Fm-3m HfO2(111) on Pm-3m LaPb3(111); ML-r2SCAN+rVV10 (remark: this method failed a lab check); W_sep: 0.98 J/m²
F-43m InAs(110) on Pm-3m CuAu3(111); ML-r2SCAN+rVV10 (remark: this method failed a lab check); W_sep: 1.45 J/m²
BaZrO3(100) (Pm-3m)/Al2O3(100) (C2/m) stack; ML-r2SCAN+rVV10 (remark: this method failed a lab check); W_sep: 1.99 J/m²
Pm-3m Sr3BiN(100) on F-43m GaAs(110); ML-r2SCAN+rVV10 (remark: this method failed a lab check); W_sep: 1.07 J/m²
I41/a SrAu2O4(110) on Im-3m W(100), fit 3; ML-r2SCAN+rVV10 (remark: this method failed a lab check); W_sep: 5.37 J/m²
LaTe(100) (Fm-3m)/Dy2O3(110) (Ia-3) stack; ML-r2SCAN+rVV10 (remark: this method failed a lab check); W_sep: 0.89 J/m²
ZrN(100) (Fm-3m)/DyH2(111) (Fm-3m) stack; ML-r2SCAN+rVV10 (remark: this method failed a lab check); W_sep: 1.55 J/m²
BaS(100) (Fm-3m)/CdO(11-20) (P6_3mc) stack; ML-r2SCAN+rVV10 (remark: this method failed a lab check); W_sep: 0.92 J/m²